Estimates for ideal, clean interfaces

Task: estimate the ML-r2SCAN+rVV10 result for orthorhombic ZrSi(010) on B2 TbMg(100).
Answer: work of separation 2.73 J/m²

Task: estimate the ML-r2SCAN+rVV10 result for Pnma NiSi(011) on C2/m HgCdO2(100) (remark: this method failed a lab check: work of separation).
Answer: work of separation 1.77 J/m²

Q: What does ML-r2SCAN+rVV10 give for fcc Al(100) on tetragonal Ta2B(211)?
A: The work of separation is 3.76 J/m².

Task: estimate the ML-r2SCAN+rVV10 result for monoclinic NbTe2(20-1) on cubic LaRu2(100).
Answer: work of separation 1.67 J/m²

Task: estimate the ML-r2SCAN+rVV10 result for CsCl-type YbPd(111) on orthorhombic FeP2(101) (remark: this method failed a lab check: work of separation).
Answer: work of separation 2.87 J/m²

Q: What does ML-r2SCAN+rVV10 give for cubic Mo3Si(111) on B20 PdGa(100)?
A: The work of separation is 3.37 J/m².

Q: What does ML-r2SCAN+rVV10 give for Na(110) on ZnWO4(010) (wolframite structure) (remark: this method failed a lab check: a work of adhesion's change between two substrates)?
A: The work of separation is 0.95 J/m².

Q: What does ML-r2SCAN+rVV10 give for tetragonal NbTe4(110) on tetragonal BAsO4(100) (remark: this method failed a lab check: work of separation)?
A: The work of separation is 0.25 J/m².

Q: What does ML-r2SCAN+rVV10 give for α-MoGe2(101) on WC-type ZrTe(11-20)?
A: The work of separation is 1.93 J/m².

Q: What does ML-r2SCAN+rVV10 give for I41md NbAs(103) on Fm-3m NiO(100) (remark: this method failed a lab check: work of separation)?
A: The work of separation is 1.15 J/m².

Q: What does ML-r2SCAN+rVV10 give for α-Ti3AlC2(0001) on orthorhombic Y3Ge4(001)?
A: The work of separation is 3.36 J/m².

Q: What does ML-r2SCAN+rVV10 give for P42/mnm SnO2(100) on Pnma NdScO3(001)?
A: The work of separation is 2.48 J/m².

Q: What does ML-r2SCAN+rVV10 give for marcasite-type NiSb2(010) on hexagonal TiSe(10-10)?
A: The work of separation is 0.68 J/m².

Q: What does ML-r2SCAN+rVV10 give for R-3c Fe2O3(0001) on R-3m RbLuSe2(0001)?
A: The work of separation is 0.68 J/m².

Task: estimate the ML-r2SCAN+rVV10 result for cubic ZrN(100) on tetragonal PbTiO3(100) (remark: this method failed a lab check: work of separation).
Answer: work of separation 1.93 J/m²

Task: estimate the ML-r2SCAN+rVV10 result for fluorite-type NiSi2(110) on B2 ErMg(100).
Answer: work of separation 3.34 J/m²

Q: What does ML-r2SCAN+rVV10 give for α-Ga(001) on tetragonal Cu2S(100) (remark: this method failed a lab check: work of separation)?
A: The work of separation is 0.9 J/m².

Q: What does ML-r2SCAN+rVV10 give for Pnma CoB(001) on Fm-3m Pt(100)?
A: The work of separation is 4.55 J/m².

Task: estimate the ML-r2SCAN+rVV10 result for Pm-3m HoTl(110) on Pmc21 AlGaN2(010) [wurtzite (10-10)] (remark: this method failed a lab check: work of separation).
Answer: work of separation 2.42 J/m²

Task: estimate the ML-r2SCAN+rVV10 result for cubic LaH2(111) on trigonal MgBe2N2(0001) (remark: this method failed a lab check: work of separation).
Answer: work of separation 0.63 J/m²

Q: What does ML-r2SCAN+rVV10 give for trigonal Se(10-10) on rhombohedral B6P(10-11)?
A: The work of separation is 2.36 J/m².

Q: What does ML-r2SCAN+rVV10 give for B2 ErMg(110) on cubic YMg(100)?
A: The work of separation is 2 J/m².

Task: estimate the ML-r2SCAN+rVV10 result for pyrochlore Bi2Ru2O7(100) on cubic Ir(100).
Answer: work of separation 2.39 J/m²

Q: What does ML-r2SCAN+rVV10 give for W(110) in contact with B-ended AlB2(0001) (remark: this method has passed no lab check, and failed one on pairs that react)?
A: The work of separation is 5.14 J/m².

Task: estimate the ML-r2SCAN+rVV10 result for Pna21 MgGeN2(010) on P21/c Sr2B2O5(001).
Answer: work of separation 1.05 J/m²

Q: What does ML-r2SCAN+rVV10 give for Cmc21 Bi2SiO5(100) on R-3c LaAlO3(01-12)?
A: The work of separation is 2 J/m².

Task: estimate the ML-r2SCAN+rVV10 result for Pm-3m MgPd(100) on P63mc BeO(10-10) (remark: this method failed a lab check: work of separation).
Answer: work of separation 0.93 J/m²

Q: What does ML-r2SCAN+rVV10 give for tetragonal TiAl(110) on tetragonal Zr3Ge(100)?
A: The work of separation is 3.03 J/m².

Task: estimate the ML-r2SCAN+rVV10 result for Nb(110) in contact with ScPO4(100) (remark: this method failed a lab check: a work of adhesion's change between two substrates).
Answer: work of separation 1.16 J/m²

Q: What does ML-r2SCAN+rVV10 give for cubic SrMg(110) on orthorhombic SrNbO3(010)?
A: The work of separation is 1.38 J/m².

Q: What does ML-r2SCAN+rVV10 give for bcc Mo(110) on bcc W(111)?
A: The work of separation is 5.13 J/m².

Q: What does ML-r2SCAN+rVV10 give for Fm-3m TaC(100) on Pm-3n W(100)?
A: The work of separation is 4.04 J/m².